Rough figures, taken from calculations and perturbed at random.

For a system consisting of Mg on Si's site next to interstitial O in 4H-SiC (P63mc), the approximate HSE06 binding energy for Mg_Si^- + O_i^0 -> (Mg_Si-O_i)^- (positive means attraction) is about 1.57 eV.
Going by approximate HSE06, the substitutional impurity energy on the aluminum site in the bulk region of In0.5Al0.5As, referenced to the principal interface site for boron incorporated on aluminum, gallium or indium sites at the interface between In0.5Al0.5As and the In0.5Ga0.5As(001) substrate (1.44·10¹⁴ at./cm²) should be 0.03 eV.
In approximate HSE06, the binding energy for Fermi level at the conduction band minimum (positive means attraction) associated with a lithium dopant on an aluminum site adjacent to a carbon dopant on a nitrogen site in aluminum nitride (remark: C_N–Li_Al can rearrange into a lower defect) is -1.57 eV.
For the energy of segregation to the interface from within InP for Te in place of As or P at the interface of In0.5Al0.5As on InP(001) (1.43×10¹⁴ per cm²), the approximate HSE06 value is about 0.06 eV.
Density functional theory with approximate r²SCAN puts the unrelaxed W_sep for VW on amorphous ZrO2 (remark: a learned potential made the glass) at 3.85 J/m².
Within the approximate HSE06 (Ansatz, unrelaxed) approximation, the dopant segregation energy referenced to the bulk for B for Si in plane 5 (site 1, with 4 Si as neighbours) at a contact of amorphous Ti0.50Si0.50 on Si, sample 23 takes the value -0.7 eV.
